Surrogate-model predictions

compound; method; remark; result
tetragonal TaO2(100)/tetragonal MoSi2(101) interface; ML-r²SCAN+rVV10; -; interface separation energy 1.65 J/m2
Pm-3m TbZn(100) on Pm-3m ZrRh3(100); ML-r²SCAN+rVV10; -; interface separation energy 4.53 J/m2
Os(0001)/TaN-terminated TaN(0001) (ε-TaN type) interface; ML-r²SCAN+rVV10; this method has passed no lab check, and failed one on pairs that react; work of interfacial separation per unit area 3.46 J/m2
tetragonal WSi2(001)/hexagonal Zr5Ge3(10-10) interface; ML-r²SCAN+rVV10; -; interface separation energy 4.17 J/m2